Surrogate-model predictions

Formula & Symmetry & System & Functional & Result \\
\hline
theta-Al2O3 & C2/m & Ti-for-Al substitution complexed with a Sn-for-Al substitution & ML-estimated hybrid DFT (HSE06) & Eb for Sn_Al^{0} + Ti_Al^{0} → (Sn_Al–Ti_Al)^{0} (energy cost of separating the pair) 0.4 eV \\
4H-CSi & - & C monovacancy complexed with a Sb-for-C substitution & ML-hybrid DFT (HSE06) & Eb for EF at midgap (energy cost of separating the pair) 1.61 eV \\